Machine-learning estimates, not calculations

{"formula": "hafnon, HfSiO4", "case": "Au in interstitial configuration in the +3 charge state", "xc": "surrogate r2SCAN", "migration barrier [eV]": 0.94}
{"formula": "Al", "case": "substitutional O on the Al sublattice diffusing with a Al vacancy, fcc", "xc": "ML-predicted r2SCAN", "migration barrier [eV]": 0.87}